Rough figures, taken from calculations and perturbed at random.

We consider I41/a BaMoO4(001) on F-43m CdS(100), for which the approximate r2SCAN+rVV10 with HSE06 band edges ΔE<sub>v</sub> (BaMoO<sub>4</sub> relative to CdS) is -2.22 eV.
Here the dopant energy at the interface relative to that in bulk In<sub>0.5</sub>Al<sub>0.5</sub>As for Te in place of As or P at the interface of In0.5Al0.5As on InP(001) (1.43×10¹⁴ per cm²) is given by approximate r2SCAN as -0.12 eV.
For reference, the approximate r2SCAN dopant energy at the interface relative to that in bulk GaAs for the Cd-on-Al or Cd-on-Ga substitutional defect at the interface of Al<sub>0.5</sub>Ga<sub>0.5</sub>As on (001) GaAs (1.56×10¹⁴ cm⁻²) is -0.01 eV.
Turning to a Σ5(310) boundary in Cu with co-segregated C (interstitial position 1) and S (open substitutional position), the approximate r2SCAN (Ansatz, relaxing) ΔE<sub>seg</sub> per defect amounts to about -0.69 eV.
In the approximate r2SCAN description of vacancy-mediated copper diffusion on the zinc sublattice in ZnSe (F-43m, zinc-blende, charge state -2, unpaired electrons: 1), the highest TS energy among impurity hops is 0.74 eV.
Going by approximate r2SCAN, the upper limit of the migration energy for three-dimensional diffusion for potassium diffusing interstitially in Al<sub>2</sub>O<sub>3</sub> (C2/m, θ-phase, charge state +1) should be about 3.42 eV.
The upper limit of the migration energy for three-dimensional diffusion obtained with approximate r2SCAN for oxygen diffusing interstitially in TiSi<sub>2</sub> (Fddd, C54) is 0.62 eV.
Next is N migration by the vacancy mechanism in SiC (P63mc, 4H, on Si's site, paired with a vacancy of Si, charge -2, unpaired electrons: 1), where approximate HSE06 puts the highest TS energy among impurity hops at 4.75 eV.
The approximate PBE0 data give the E<sub>bind</sub> (> 0 is attractive) for La<sub>Al</sub> (q = +2) + Ti<sub>Al</sub> (q = +1) -> (La<sub>Al</sub>–Ti<sub>Al</sub>) (q = +3) for Ti<sub>Al</sub>–La<sub>Al</sub> in alpha-Al<sub>2</sub>O<sub>3</sub> as about -0.21 eV.
